Estimates for ideal, clean interfaces

Crystal	Method	Remark	Work of separation [J/m²]
Fm$\bar{3}$m CoSi$_2$(110)/Pm$\bar{3}$m SrMnO$_3$(110) interface	ML-predicted r2SCAN+rVV10	this method failed a lab check: work of separation	2.4
P6$_3$/mmc Re(0001)/P$\bar{3}$1c Ti$_6$O(0001) interface	ML-predicted r2SCAN+rVV10	-	5.5
Pnma Cr$_3$C$_2$(001)/P$\bar{6}$2m TaN(10$\bar{1}$0) interface	ML-predicted r2SCAN+rVV10	-	5.7
Fm$\bar{3}$m Yb(100)/Pnma GdGaO$_3$(100) interface	ML-predicted r2SCAN+rVV10	this method failed a lab check: work of separation	1.3
film of Li(110) on Ti-terminated Ti$_2$AlN(0001)	ML-predicted r2SCAN+rVV10	this method has passed no lab check, and failed one on pairs that react	2.3
I4$_1$/a BaAu$_2$O$_4$(100)/R$\bar{3}$m B$_6$As(01$\bar{1}$2) interface	ML-predicted r2SCAN+rVV10	-	3.6
P4/mmm CoPt(101) on P-6m2 ZrTe(10-10)	ML-predicted r2SCAN+rVV10	-	1.4
film of Ag(111) on ZnWO$_4$(010)	ML-predicted r2SCAN+rVV10	this method failed a lab check: a work of adhesion's change between two substrates	0.6
P4$_1$2$_1$2 Ti$_5$Si$_4$(001)/P4/mmm Ba$_2$Nb$_5$O$_9$(001) interface	ML-predicted r2SCAN+rVV10	-	2
film of Cu(111) on Li$_2$CO$_3$(001)	ML-predicted r2SCAN+rVV10	this method failed a lab check: a work of adhesion's change between two substrates	0.4
Fd$\bar{3}$m LuIr$_2$(110)/R$\bar{3}$c IrF$_3$(01$\bar{1}$2) interface	ML-predicted r2SCAN+rVV10	this method failed a lab check: work of separation	2.8
Cmcm TaB(001)/P6$_3$/mmc SrAgP(10$\bar{1}$0) interface	ML-predicted r2SCAN+rVV10	this method failed a lab check: work of separation	1.9
C2/m NbTe$_2$(20$\bar{1}$)/Fm$\bar{3}$m BaF$_2$(110) interface	ML-predicted r2SCAN+rVV10	this method failed a lab check: work of separation	0.3
Pm$\bar{3}$m LaCd(100)/Cmc2$_1$ Cs$_2$S$_3$(010) interface	ML-predicted r2SCAN+rVV10	this method failed a lab check: work of separation	2.4
Imma MgB$_7$(010)/Pnma LaInO$_3$(100) interface	ML-predicted r2SCAN+rVV10	-	2.9
P2$_1$/m NbSe$_3$(001)/Cmcm NaAlF$_4$(010) interface	ML-predicted r2SCAN+rVV10	this method failed a lab check: work of separation	0.3
P$\bar{4}$2$_1$c Pd$_4$S(110)/P$\bar{3}$m1 CaCd$_2$P$_2$(0001) interface	ML-predicted r2SCAN+rVV10	this method failed a lab check: work of separation	2.2
I4/mmm Y2BiO2(001) on Fm-3m Ar(100)	ML-predicted r2SCAN+rVV10	this method failed a lab check: work of separation	0.2
Fm-3m YB12(111) on R-3c LaAlO3(0001)	ML-predicted r2SCAN+rVV10	this method failed a lab check: work of separation	1.3
Fd-3m LuIr2(111) on P63/mmc Ti(0001)	ML-predicted r2SCAN+rVV10	-	6.2
P$\bar{3}$m1 Nd$_2$O$_2$S(0001)/R$\bar{3}$m KErTe$_2$(10$\bar{1}$1) interface	ML-predicted r2SCAN+rVV10	-	0.4
I4/mcm Ta$_2$Si(112)/Fm$\bar{3}$m ZrB$_{12}$(111) interface	ML-predicted r2SCAN+rVV10	-	5.2
Fm-3m Co2FeAl(100) on Fm-3m TiN(100)	ML-predicted r2SCAN+rVV10	-	2.7
P3$_1$21 GeO$_2$(10$\bar{1}$1)/P2/c MgWO$_4$(110) interface	ML-predicted r2SCAN+rVV10	-	1.4